Estimated by a model fitted to DFT

{"formula": "TiO2", "sg": "I41/amd", "case": "F migration by the vacancy mechanism, anatase, on O's site, paired with a vacancy of O, charge +1", "xc": "ML-predicted r²SCAN", "migration barrier [eV]": 2.23}
{"formula": "GaSb", "case": "N_i migration, 1+ charge state", "xc": "estimated r²SCAN", "migration barrier [eV]": 0.74}
{"formula": "MoS2", "sg": "P6_3/mmc, #194", "case": "H_i migration, bulk 2H, 1+ charge state", "xc": "ML-predicted HSE06", "migration barrier [eV]": 0.4}
{"formula": "InGaAs2", "sg": "P-4m2, #115", "case": "Ru_i migration, ordered zinc-blende, 2+ charge state", "xc": "surrogate r²SCAN", "migration barrier [eV]": 0.78}
{"formula": "NiSi2", "sg": "Fm-3m", "case": "Sb migration by the vacancy mechanism, fluorite-type, on Ni's site, paired with a vacancy of Ni", "xc": "estimated r²SCAN", "migration barrier [eV]": 3.41}
{"formula": "CaF2", "sg": "Fm-3m, #225", "case": "interstitial vanadium diffusion, fluorite-type, 2+ charge state", "xc": "estimated r²SCAN", "migration barrier [eV]": 2.34}
{"formula": "Al2O3", "sg": "C2/m", "case": "P migration by the interstitial mechanism, θ-phase, charge +3", "xc": "ML-HSE06", "migration barrier [eV]": 1.87}
{"formula": "In2O3", "sg": "Ia-3, #206", "case": "Br_i migration, bixbyite, 3+ charge state", "xc": "ML-estimated r²SCAN", "migration barrier [eV]": 1.47}
{"formula": "ZnS", "sg": "F-43m, #216", "case": "Ba_i migration, zinc-blende, 2+ charge state", "xc": "estimated r²SCAN", "migration barrier [eV]": 0.99}
{"formula": "ZrO2", "sg": "P2_1/c, #14", "case": "Zn_i migration, monoclinic, neutral charge state", "xc": "estimated r²SCAN", "migration barrier [eV]": 2.18}
{"formula": "ZrSiO4", "sg": "I4_1/amd, #141", "case": "Ta_i migration, zircon-type, 5+ charge state", "xc": "ML-r²SCAN", "migration barrier [eV]": 1.57}
{"formula": "AlN", "sg": "P63mc", "case": "C migration by the interstitial mechanism, wurtzite, charge +4", "xc": "ML-r²SCAN", "migration barrier [eV]": 1.88}
{"formula": "TiC", "sg": "Fm-3m, #225", "case": "vacancy-mediated Pt diffusion on the Ti sublattice, rock-salt", "xc": "surrogate r²SCAN", "migration barrier [eV]": 5.09}
{"formula": "HfO2", "sg": "P2_1/c, #14", "case": "N_i migration, monoclinic, 1- charge state", "xc": "surrogate HSE06", "migration barrier [eV]": 2.01}
{"formula": "BN", "sg": "F-43m, #216", "case": "Au_i migration, zinc-blende, 1- charge state", "xc": "ML-predicted HSE06", "migration barrier [eV]": 2.13}
{"formula": "GeO2", "sg": "P42/mnm", "case": "Cr migration by the interstitial mechanism, rutile, charge +2", "xc": "ML-r²SCAN", "migration barrier [eV]": 0.9}
{"formula": "HfZrO4", "sg": "Pc, #7", "case": "Au_i migration, ordered ferroelectric, 1+ charge state", "xc": "ML-estimated r²SCAN", "migration barrier [eV]": 1.32}
{"formula": "AlAs", "case": "Ni_i migration, 1+ charge state", "xc": "ML-predicted HSE06", "migration barrier [eV]": 0.39}
{"formula": "SiC", "sg": "P63mc", "case": "Zn migration by the vacancy mechanism, 4H, on Si's site, paired with a vacancy of Si, charge -2", "xc": "estimated r²SCAN", "migration barrier [eV]": 3.68}
{"formula": "InGaZnO4", "sg": "P2/m", "case": "Ti migration by the interstitial mechanism, ordered crystalline, charge +1", "xc": "estimated r²SCAN", "migration barrier [eV]": 1.02}
{"formula": "Cu2O", "sg": "Pn-3m, #224", "case": "Si_i migration, cuprite, 4+ charge state", "xc": "ML-estimated r²SCAN", "migration barrier [eV]": 1.19}
{"formula": "MgO", "case": "Al_i migration, 1- charge state", "xc": "ML-estimated r²SCAN", "migration barrier [eV]": 1.24}
{"formula": "BAs", "sg": "F-43m", "case": "Ti migration by the vacancy mechanism, zinc-blende, on B's site, paired with a vacancy of B, charge +1", "xc": "surrogate r²SCAN", "migration barrier [eV]": 4.08}
{"formula": "CdTe", "sg": "F-43m", "case": "La migration by the interstitial mechanism, zinc-blende, charge +3", "xc": "ML-estimated r²SCAN", "migration barrier [eV]": 1.1}
{"formula": "HfSiO4", "sg": "I4_1/amd, #141", "case": "Sb_i migration, zircon-type, 5+ charge state", "xc": "estimated r²SCAN", "migration barrier [eV]": 2.13}